Machine-learning estimates for possibly hypothetical materials

Crystal & Space group & Method & Remark & Result \\
\hline
TiC(100)–ML antimonene interface & - & ML-r2SCAN+rVV10 with HSE06 band edges & this method failed a lab check & electron injection barrier 0.86 eV \\
MgMn$_5$O$_6$ & P2$_1$ & ML-r²SCAN & - & predicted band gap E$_g$ 0.97 eV \\